Estimated by a model fitted to DFT

[ML-estimated r²SCAN+rVV10] Sn(100) bonded to MoSi2(101) (molybdenum disilicide structure) (remark: this method has passed no lab check, and failed one on pairs that react): work of separation = 1.7 J/m²
[ML-estimated r²SCAN+rVV10] cubic Co2MnGa(100) on a tetragonal SrS2(112) substrate (remark: this method failed a lab check: work of separation): work of separation = 2.1 J/m²
[ML-estimated r²SCAN+rVV10] AgMg(110) bonded to WO3(−101) (monoclinic tungsten trioxide structure) (remark: this method failed a lab check: a work of adhesion's change between two substrates): work of separation = 1.3 J/m²
[ML-estimated r²SCAN+rVV10] face-centered cubic Au(100) on a monoclinic HgCdO2(11-1) substrate (remark: this method failed a lab check: work of separation): work of separation = 1.2 J/m²